Estimates, from a fitted model

OK so Li8SnTe6 (space group F-43m) has an ML-estimated enthalpy of formation of -0.87 eV per atom.
Right, the ML-estimated formation enthalpy of silver hydride is 0.21 eV per atom.
Note that the room-temperature ML-estimated enthalpy of formation of ReH4AsO4 is -0.9 eV/atom.
At ambient conditions the ML-estimated enthalpy of formation of Na7AsS6 (P213) is -1.13 eV/atom.
% K9TlGe4Se11: ML-estimated enthalpy of formation = -1.1 eV per atom
Worth remembering: silver hexafluorophosphate has an ML-estimated heat of formation of -2.3 eV/at..
// Rb2SeS3: ML-estimated formation enthalpy is -0.85 eV/atom
In Pd2C, ML-estimated formation enthalpy is 0.27 eV/atom.
We take the ML-estimated heat of formation of KCrAsClO8 to be -1.3 eV/atom.
For comparison, scandium bromide has an ML-estimated enthalpy of formation ΔH_f of -2.02 eV/atom.
The room-temperature ML-estimated formation enthalpy in RhN2 is 0.13 eV/atom.
For the model, Mg5Al6H28 gets an ML-estimated formation enthalpy per atom of 0.07 eV/atom.